Estimates for ideal, clean interfaces

formula	theory	remark	ideal work of separation [J/m²]
F-43m GaN(110) on F-43m GaP(110)	ML-estimated r2SCAN+rVV10	-	1.71
Pm-3m Sr3SnO(110) on Fm-3m GeTe(110)	ML-estimated r2SCAN+rVV10	this method failed a lab check: work of separation	1.16
Bi2Se3(0001) (R-3m) covered by AuSn(10-10) (P63/mmc)	ML-estimated r2SCAN+rVV10	this method failed a lab check: work of separation	0.41
Sm2O2S(0001) (P-3m1) covered by AuSn(0001) (P63/mmc)	ML-estimated r2SCAN+rVV10	this method failed a lab check: work of separation	0.78
Pnnm FeP2(101) on P21/c As2Se3(010)	ML-estimated r2SCAN+rVV10	-	0.65
SiO2(10-11) (P3221) covered by C(110) (Fd-3m)	ML-estimated r2SCAN+rVV10	-	2.36
V(110) on B-ended NbB2(0001) (aluminium diboride structure)	ML-estimated r2SCAN+rVV10	this method has passed no lab check, and failed one on pairs that react	6.03
BaTiO3(100) (Amm2) covered by SrHfO3(010) (Pnma)	ML-estimated r2SCAN+rVV10	-	3.13
Ni(001) in contact with ScPO4(100) (zircon structure)	ML-estimated r2SCAN+rVV10	this method failed a lab check: a work of adhesion's change between two substrates	0.92
CaMoO4(101) (I41/a) covered by TcP3(100) (Pnma)	ML-estimated r2SCAN+rVV10	-	0.5
SrPd5(0001) (P6/mmm) covered by Pb(111) (Fm-3m)	ML-estimated r2SCAN+rVV10	-	2.73
Cmcm LaRh(010) on P63/mmc Ti2AlN(10-10)	ML-estimated r2SCAN+rVV10	-	1.53
Fm-3m Cu(110) on P63/mmc Cd(10-11)	ML-estimated r2SCAN+rVV10	-	2.41
MoSe2(0001) (P63/mmc) covered by AgYTe2(100) (P-421m)	ML-estimated r2SCAN+rVV10	-	0.2
P4/mmm MnPt(001) on C2/m CuAl(10-1)	ML-estimated r2SCAN+rVV10	-	3.37
P63/mmc GaS(0001) on F-43m SiC(111)A	ML-estimated r2SCAN+rVV10	-	0.71